Task: estimate the ML-r2SCAN+rVV10 result for 2L-LaBr2 (remark: this method failed a lab check).
Answer: separation work 0.201 J/m²

Task: estimate the ML-r2SCAN+rVV10 result for 2L-ZrNbS4 (remark: this method failed a lab check).
Answer: separation work 0.328 J/m²

Q: What does ML-r2SCAN+rVV10 give for 2L-GdOBr (remark: this method failed a lab check)?
A: The separation work is 0.276 J/m².

Task: estimate the ML-r2SCAN+rVV10 result for 2L-Ca2CuO2F2 (remark: this method failed a lab check).
Answer: separation work 0.401 J/m²